Surrogate-model predictions for possibly hypothetical materials.

HgZn₄Si₅As₁₀ (space group #82)
functional: ML-r2SCAN+rVV10
mean electron effective mass: 0.183 m_e

CuAgSe₈S₄Cl₄ (space group #4)
functional: ML-r2SCAN+rVV10
mean electron effective mass: 2.74 m_e

Sr8Sn2Sb3O18 (space group P1)
functional: ML-HSE06
mean electron effective mass: 1.27 m_e

AgScCl₄ (space group #174)
functional: ML-r2SCAN+rVV10
mean electron effective mass: 3.5 m_e

Sc₂S₅ (space group #15)
functional: ML-r2SCAN+rVV10
mean electron effective mass: 0.73 m_e

Y₃Mn₃Fe₉Co₃O₂₉ (space group #55)
functional: ML-r2SCAN+U
mean electron effective mass: 2.59 m_e

Sc₂Te₃ (space group #11)
functional: ML-r2SCAN, without spin-orbit coupling, over all directions
mean electron effective mass: 0.72 m_e

Rb₂CrV₂O₉ (space group #2)
functional: ML-r²SCAN
mean electron effective mass: 18.4 m_e

Rb₂K₃AuAs₂ (space group #194)
functional: ML-r²SCAN
mean electron effective mass: 0.240 m_e

WO(SeO₄)₂ (space group #160)
functional: ML-r2SCAN+rVV10
mean electron effective mass: 2.27 m_e

Dy₂SiS₃N₂O₁₇ (space group #1)
functional: ML-r²SCAN
mean electron effective mass: 17.1 m_e

NiGaCr4S8 (space group F-43m)
functional: ML-r²SCAN
mean electron effective mass: 1.26 m_e